Predictions of a model fitted to DFT for materials that may not exist (not first-principles results)

We ran ML-r²SCAN+rVV10 on MgPoAs4S8 (space group P4332) and found that its spin-orbit-corrected formation energy per atom is -0.31 eV atom⁻¹.
When Ag6BiF12 (space group R-3) is calculated with ML-r2SCAN, the ρλ along the most favorable axis is 106 ×10⁻¹⁶ Ω m².